Estimates, from a fitted model

# ML-estimated linear thermal expansivity [10⁻⁶/K]; ML-estimated average atomic volume [Å³]
Co3Ge | 13.4 11.4
Ca4Co3ErO10 | 11.0 11.9
O21Rh4Te5 | 6.7 11.5
germanium carbide | 3.4 11.9
NaO8ScSi3 | 8.0 12.6
GdS3 | 13.1 21
Co2DyNbO6 (Fm-3m) | 9.9 11.3